Estimated by a model fitted to DFT

estimated hybrid DFT (HSE06) run on SiC (carborundum) [P63mc], migration of the Cr_Si–V_Si pair, 4H, singly positive finished: migration barrier = 6.05 eV
ML-hybrid DFT (HSE06) run on rutile TiO2 [P42/mnm], C on O's site next to a vacancy of Ti (remark: shallow levels aren't counted) finished: E(4+/6+) - E_VBM = 0.56 eV
surrogate hybrid DFT (HSE06) run on molybdenite (moly disulfide) [P63/mmc], Ge_Mo-H_i pair finished: binding energy of the complex for neutral pair from neutral constituents (energy released on pairing) = 1.55 eV
surrogate hybrid DFT (HSE06) run on ferroelectric orthorhombic hafnium(IV) oxide, Lu_Hf-N_O pair (remark: shallow levels aren't counted) finished: E(2+/4+) - E_VBM = 1.19 eV